In4N3 (100) surface (Pm-3m, no. 221) by ML-DFT (r2SCAN) → adsorption energy of OH by r2SCAN -0.19 eV
amorphous Ag73Mg16Ge11 oxide by ML-DFT (r2SCAN) (remark: a learned potential made the glass) → static dielectric constant 14.8
La2Co3ZnAs4 (P-4m2) by ML-DFT (r2SCAN) → bulk modulus 109 GPa
Li2Zn2B2Se3S3 (P-1) by ML-r2SCAN+rVV10 → energy of formation -0.79 eV per atom
Ba3(AsO4)2 (R-3m), N on O's site by ML-hybrid DFT (HSE06) (remark: further charges may be stable) → transition level above valence band (0/-1) 2.82 eV
Cd2SeTe(110) contacted by WRh3 by ML-r2SCAN with HSE06 band edges (remark: this method failed a lab check) → electron barrier -0.16 eV
InZn4Hf4PN5 (Cm, no. 8) by ML-DFT (r2SCAN) → predicted band gap 0.00 eV
Ta2CBi (0001) surface (P6_3/mmc, no. 194) by ML-BEEF-vdW, on RPBE's structures → adsorption energy of OH by BEEF-vdW -1.25 eV